Estimates, from a fitted model

Table. ML-estimated Debye temperature Θ_D [K].
KSbRh: 183
YbCo0.1Pd1.9Pb: 149
ZrRuPb: 246
Na4Ge5O12 [Fd-3m, no. 227]: 530
LuGe6H6: 292
Ti2.53Ni2Sn0.47: 364
Al10FeGeH2O19: 780
PAu2: 170